Surrogate-model predictions

Task: estimate the ML-predicted r²SCAN+rVV10 result for the cubic LaNi$_2$ (100)/body-centered tetragonal Pa (110) interface.
Answer: work of separation 3.52 J/m²

Q: What does ML-predicted r²SCAN+rVV10 give for the monoclinic Nb$_6$C$_5$ (021)/body-centered cubic Na (110) interface?
A: The work of separation is 1.32 J/m².

Task: estimate the ML-predicted r²SCAN+rVV10 result for the NaCl-type InTe (111)/tetragonal MoSi$_2$ (110) interface.
Answer: work of separation 1.69 J/m²

Q: What does ML-predicted r²SCAN+rVV10 give for the cubic YH$_2$ (111)/cubic Ni$_3$Ge (111) interface?
A: The work of separation is 2.46 J/m².

Q: What does ML-predicted r²SCAN+rVV10 give for the antifluorite Ir$_2$P (100)/GaSe (0001) (P6$_3$/mmc) interface (remark: this method failed a lab check: work of separation)?
A: The work of separation is 1.2 J/m².

Task: estimate the ML-predicted r²SCAN+rVV10 result for the tetragonal Sn (110)/ReO3-type ScF$_3$ (110) interface (remark: this method failed a lab check: work of separation).
Answer: work of separation 0.3 J/m²

Q: What does ML-predicted r²SCAN+rVV10 give for the cubic Ir (100)/tetragonal Ba$_2$SnO$_4$ (001) interface (remark: this method failed a lab check: work of separation)?
A: The work of separation is 1.01 J/m².

Q: What does ML-predicted r²SCAN+rVV10 give for Sr (001) in contact with MgB-terminated MgB$_2$ (10$\bar{1}$4) (remark: this method has passed no lab check, and failed one on pairs that react)?
A: The work of separation is 1.57 J/m².